formula & method & remark & Young's modulus [GPa] \\
\hline
amorphous SiN:H (46 at.% Si, 18 at.% N and 36 at.% H, 2.024 g/cm3) & ML-r²SCAN+rVV10 & a learned potential made the glass & 74 \\
amorphous W56Ag33Hf11 oxynitride with 50% N & ML-r²SCAN+rVV10 & a learned potential made the glass & 91 \\
amorphous Si48Ti28Bi24 oxynitride with 50% N & ML-r²SCAN+rVV10 & a learned potential made the glass & 115 \\
amorphous Sb43As32Te25 & ML-r²SCAN+rVV10 & a learned potential made the glass & 27.9 \\
amorphous Hf$_{22.1}$Y$_{12.9}$Al$_{5.2}$O$_{36.5}$N$_{23.3}$ & ML-r²SCAN+rVV10 & a learned potential made the glass & 139 \\
amorphous iron-barium-carbon (75 at.% Fe, 18 at.% Ba and 7 at.% C) & ML-DFT-r2SCAN & a learned potential made the glass; the modulus is about 15% above a fully relaxed glass's & 55 \\
amorphous SiC:H (59 at.% Si, 30 at.% C and 11 at.% H, 2.263 g/cm3) & ML-r²SCAN+rVV10 & a learned potential made the glass & 133 \\
amorphous Zn64Si30Mg6 oxide & ML-r²SCAN+rVV10 & a learned potential made the glass & 85 \\
amorphous Ta$_{21.2}$Y$_{5.5}$Si$_{1.8}$Ti$_{2.2}$O$_{69.3}$ & ML-r²SCAN+rVV10 & a learned potential made the glass & 94 \\
amorphous As44Sn15Te41 & ML-r²SCAN+rVV10 & a learned potential made the glass & 24.0 \\
amorphous silicon-tellurium-selenium (42 at.% Si, 7 at.% Te and 51 at.% Se) & ML-r²SCAN+rVV10 & a learned potential made the glass & 20.4 \\
amorphous germanium-antimony-tellurium-selenium (13 at.% Ge, 15 at.% Sb, 41 at.% Te and 31 at.% Se) & ML-r²SCAN+rVV10 & a learned potential made the glass & 18.2 \\
amorphous Si56K28Na16 oxide & ML-r²SCAN+rVV10 & a learned potential made the glass & 39.5 \\
amorphous Hf$_{14.3}$Zr$_{10.8}$Al$_{9.8}$O$_{65}$ & ML-r²SCAN+rVV10 & a learned potential made the glass & 147 \\
amorphous Ge8Te74Se18 & ML-r²SCAN+rVV10 & a learned potential made the glass & 18.1 \\
amorphous germanium-selenium-sulfur (15 at.% Ge, 52 at.% Se and 33 at.% S) & ML-r²SCAN+rVV10 & a learned potential made the glass & 11.4 \\
amorphous Zr$_{25.5}$Sc$_{9.4}$O$_{65.1}$ & ML-r²SCAN+rVV10 & a learned potential made the glass & 141 \\
amorphous Hf41Co35Al16Si8 oxide & ML-r²SCAN+rVV10 & a learned potential made the glass & 127 \\
amorphous As15Sb22Se63 & ML-r²SCAN+rVV10 & a learned potential made the glass & 17.4 \\
amorphous In57Ti36Al7 oxide & ML-r²SCAN+rVV10 & a learned potential made the glass & 113 \\
amorphous germanium-silicon-antimony-tellurium (33 at.% Ge, 12 at.% Si, 25 at.% Sb and 30 at.% Te) & ML-r²SCAN+rVV10 & a learned potential made the glass & 35.7 \\
amorphous Si$_{18.7}$Al$_{16.4}$B$_{3.9}$O$_{46.9}$N$_{14}$ & ML-r²SCAN+rVV10 & a learned potential made the glass & 124 \\
amorphous Si$_{28.5}$Sr$_6$Ba$_{5.6}$O$_{42.5}$N$_{17.4}$ & ML-r²SCAN+rVV10 & a learned potential made the glass & 83 \\
amorphous C57Ti17Ag13N13 at 1.893 g/cm³ & ML-r²SCAN+rVV10 & a learned potential made the glass & 120 \\
amorphous aluminum-carbon-nitrogen-hydrogen (21 at.% Al, 58 at.% C, 8 at.% N and 13 at.% H, 2.228 g/cm3) & ML-r²SCAN+rVV10 & a learned potential made the glass & 188 \\
amorphous iron-tantalum-tungsten-boron (56 at.% Fe, 18 at.% Ta, 8 at.% W and 18 at.% B) & ML-DFT-r2SCAN & a learned potential made the glass; the modulus is about 15% above a fully relaxed glass's & 178 \\
amorphous Zn65Si22Zr13 oxide & ML-r²SCAN+rVV10 & a learned potential made the glass & 92 \\
amorphous Si$_{33.6}$Ba$_{5.5}$O$_{37.8}$N$_{23.2}$ & ML-r²SCAN+rVV10 & a learned potential made the glass & 101 \\
amorphous lanthanum-phosphorus-tellurium-sulfur (25 at.% La, 34 at.% P, 15 at.% Te and 26 at.% S) & ML-r²SCAN+rVV10 & a learned potential made the glass & 39.3 \\
amorphous tellurium-selenium (22 at.% Te and 78 at.% Se) & ML-r²SCAN+rVV10 & a learned potential made the glass & 13.8 \\
amorphous iron-chromium-silicon-boron (73 at.% Fe, 13 at.% Cr, 5 at.% Si and 9 at.% B) & ML-DFT-r2SCAN & a learned potential made the glass; the modulus is about 15% above a fully relaxed glass's & 149 \\
amorphous SiN$_{0.695}$ (2.899 g/cm3) & ML-r²SCAN+rVV10 & a learned potential made the glass & 208 \\